Properties predicted by machine learning for real and hypothetical materials:

ML-RPBE run on Ca₃Y₂Sb₄ (112̄3) surface [R3, rhombohedral] finished: adsorption energy of H by RPBE = 0.2 eV
ML-r²SCAN with HSE06 band edges run on TiSn₃O₈ [Immm, orthorhombic], point defect Co_{O}, at the chemical potential limit most favorable to the defect (remark: further charges may be stable) finished: formation energy with Fermi level in mid gap = 1.8 eV
ML-r²SCAN+rVV10 run on LiSn4Te8Pd3 [P4/mmm] finished: energy of formation = -0.3 eV/atom
ML-RPBE run on K8In16GePd7 [C2/c], (010) surface finished: adsorption energy of H by RPBE = 0.0 eV
ML-HSE06 run on CaGeN₂ [P2₁, monoclinic], point defect Ge_{N} (remark: further charges may be stable) finished: transition level above valence band (+1/0) = 1.4 eV
ML-r²SCAN+rVV10 with HSE06 band edges run on cubic NaBr(110)/trigonal Hf₂N₂S(011̄1) finished: valence offset (film less substrate) = -2.2 eV
ML-r²SCANh run on Cu₄SnAs₄P₆ [R3m, rhombohedral] (remark: without LO-TO splitting) finished: top optical phonon = 439 cm-1
an ML model of a dielectric-dependent hybrid with spin–orbit coupling run on YGaO3/KTaO3 on Ba0.5Pb0.5Zr0.5Ge0.5O3(001) (remark: this method failed a lab check) finished: hole barrier from the first layer into the second = -0.1 eV
ML-r²SCAN+rVV10 run on amorphous Sn84Pb16 oxide (remark: a learned potential made the glass) finished: density = 6.8 g/cm³
ML-HSE06 run on SrYAlS4 [P-1], S on Y's site (remark: further charges may be stable) finished: transition level above valence band (0/-1) = 1.3 eV
ML-r2SCAN run on Eu₂Hf₃Sc₃N₇ [C222, orthorhombic] finished: shear modulus = 116 GPa
ML-r2SCAN run on La2Y2Se3S3 [Iba2], (130) surface, from the bulk band edges finished: ionization energy = 5.3 eV
ML-r2SCAN run on Nb₅W₃ [Cmmm, orthorhombic] finished: bulk modulus = 224 GPa
ML-PBEsol run on GeTiAs [P4/nmm, tetragonal] finished: shear modulus = 84 GPa
ML-HSE06 with spin–orbit coupling run on In₀.₃₁₂₅Al₀.₁₂₅Ga₀.₅₆₂₅N/InAlN (In fraction 0.1875) heterostructure on GaN(0001) (remark: this method failed a lab check) finished: electron barrier from the first layer into the second = 1.0 eV
ML-r²SCAN+rVV10 run on BaGa₂Se₄ [Cccm, orthorhombic], at 300 kelvin finished: isotopically pure lattice thermal conductivity = 2.7 W/(m K)